Crystal	Space group	Theory	Result
La3Lu5O12	Ama2, No. 40	ML-DFT-r2SCAN	formation energy -3.8 eV atom⁻¹
CaCeN2	R-3m, No. 166	ML-DFT-r2SCAN	ε_elec from r2SCAN 8